Estimated by a model fitted to DFT

Ni$_3$Ge (111)/SnSe$_2$ (0001) interface
functional: surrogate r2SCAN+rVV10
remark: this method failed a lab check: work of separation
work of separation: 1.47 J/m²

CoSn (10-10)/V (111) interface
functional: surrogate r2SCAN+rVV10
work of separation: 4.16 J/m²

cubic TaN (100)/IrAs$_3$ (100) interface
functional: surrogate r2SCAN+rVV10
remark: this method failed a lab check: work of separation
work of separation: 1.73 J/m²

XeF$_4$ (10-2)/Si$_3$Ge (110) [diamond structure (100)] interface
functional: surrogate r2SCAN+rVV10
work of separation: 3.91 J/m²